SiTlF$_{5}$ (Cmcm, no. 63) by ML-r2SCAN+U shifted to the HSE06 gap -> photon energy hν at the 10 per micron onset of direct absorption 6.97 eV
La$_{3}$Al$_{2}$VO$_{9}$ (C2/m, no. 12) by ML-r2SCAN+U -> net spin moment 0.000 μB per atom